Estimates from a network trained on simulations (not calculations)

monolayer InSe on Ga(010) by ML-r2SCAN+rVV10 -> work of adhesion W_adh for rigid separation 0.4 J/m^2
TaN(101̄0) (P6̄m2)/As₂Te₃(001) interface by ML-r2SCAN+rVV10 with HSE06 band edges (remark: this method failed a lab check) -> n-type barrier height 0.5 eV
Ag(100)/IrSb₃(110) interface by ML-r2SCAN+rVV10 with HSE06 band edges (remark: this method failed a lab check) -> n-type barrier height 0.8 eV
AuTeTl in Pbca, #61 by ML-hybrid DFT (HSE06) -> high-frequency dielectric constant ε∞ 17
β-In₀.₂₅Ga₁.₇₅O₃–β-Al₀.₂₅In₀.₂₅Ga₁.₅O₃ heterointerface, coherently strained to (010)-oriented β-Al₀.₅Ga₁.₅O₃ by an ML model of a dielectric-dependent hybrid + spin-orbit coupling (remark: this method failed a lab check) -> valence band discontinuity ΔEv (positive if higher in the first layer) 0.0 eV
Cu₁₂K₃RbSe₈ in Pm, #6 by ML-hybrid DFT (HSE06) -> predicted Eg 1.0 eV
FeGeHg₃O₆ (131) surface in C2, #5 by ML-DFT (r2SCAN) -> γ_surf 0.4 J/m^2
MgMoO₄(110) deposited on WS₂(0001) by ML-r2SCAN+rVV10 with HSE06 band edges -> valence band discontinuity ΔEv (positive if higher in the film) -2.5 eV
monolayer ZrNCl on AuIn2(111) by ML-r2SCAN+rVV10 with HSE06 band edges (remark: this method failed a lab check) -> n-type barrier height 0.2 eV
Ag₆Ga₄P₈Y₉ in I4/m, #87 by ML-DFT (r2SCAN) -> predicted Eg 0.0 eV
CaFe₁₂O₃₁Si₄SnW (101̄0) surface in P3̄, #147 by ML-DFT (r2SCAN) -> γ_surf 1.1 J/m^2
amorphous Ta₇₂B₂₂C₆ (at.%) by ML-DFT (r2SCAN) (remark: a learned potential made the glass) -> density ρ 14.9 g/cm³
In₀.₃₁₂₅Ga₀.₆₈₇₅As₀.₀₆₂₅Sb₀.₉₃₇₅–GaSb heterointerface, coherently strained to (110)-oriented AlAs₀.₃₇₅Sb₀.₆₂₅ by ML-HSE06 + spin-orbit coupling (remark: this method failed a lab check) -> conduction band discontinuity ΔEc (positive if higher in the second layer) 0.2 eV
amorphous Si₀.₇₉La₀.₂₁O₀.₅₆₆N₀.₈₈₆ by ML-r2SCAN with HSE06's shift (remark: a learned potential made the glass; this method failed a lab check) -> predicted optical gap E_opt from Tauc extrapolation 4.5 eV
P4mm PbTiO3(100) on P4mm BaTiO3(110), fit 2 by ML-r2SCAN+rVV10 with HSE06 band edges -> valence band discontinuity ΔEv (positive if higher in the film) 1.0 eV
Al₂Au₂InSn in Cmc2₁, #36 by ML-DFT (r2SCAN) -> predicted Eg 0.0 eV